Learned estimates of DFT results for real and hypothetical materials (not calculations).

compound	theory	free energy of segregation to grain boundaries [eV]
sulfur in aluminum at 700 K	ML-DFT-r2SCAN	-1.04
lead in rhodium at 800 K	ML-DFT-r2SCAN	-0.86
iodine in silver at 400 K	ML-DFT-r2SCAN	-0.70
iron in gold at 400 K	ML-DFT-r2SCAN	-0.09
Ge dissolved in Co (hcp) at 500 K	ML-DFT-r2SCAN	-0.29
C dissolved in Co (hcp) at 600 K	ML-DFT-r2SCAN	-0.56
B dissolved in Co (hcp) at 650 K	ML-DFT-r2SCAN	-1.30
tantalum in aluminum at 750 K	ML-DFT-r2SCAN	-0.31